# Machine-learning estimates for possibly hypothetical materials (not calculations)

In(001) contact to monolayer PdSe$_{2}$ by ML-r2SCAN+rVV10 with HSE06 band edges (remark: this method failed a lab check) → Schottky barrier height for electrons 0.65 eV
monolayer MoSi2N4 on IrO2(110) by ML-r2SCAN+rVV10 with HSE06 band edges (remark: this method failed a lab check) → Schottky barrier height for electrons 1.63 eV
1T-TaSe$_{2}$ contact to monolayer SnS$_{2}$ by ML-r2SCAN+rVV10 with HSE06 band edges (remark: this method failed a lab check) → Schottky barrier height for electrons 0.28 eV
Al(110) contact to monolayer phosphorene by ML-r2SCAN+rVV10 with HSE06 band edges (remark: this method failed a lab check) → Schottky barrier height for electrons 0.38 eV
PtTe contact to monolayer SnSe$_{2}$ by ML-r2SCAN+rVV10 with HSE06 band edges (remark: this method failed a lab check) → Schottky barrier height for electrons 0.17 eV
Co(0001) contact to monolayer PbI$_{2}$ by ML-r2SCAN+rVV10 with HSE06 band edges (remark: this method failed a lab check) → Schottky barrier height for electrons -0.04 eV
Ru(10$\bar{1}$1) contact to monolayer HfS$_{2}$ by ML-r2SCAN+rVV10 with HSE06 band edges (remark: this method failed a lab check) → Schottky barrier height for electrons 0.49 eV
monolayer InSe on Zn(0001) by ML-r2SCAN+rVV10 with HSE06 band edges (remark: this method failed a lab check) → Schottky barrier height for electrons 0.21 eV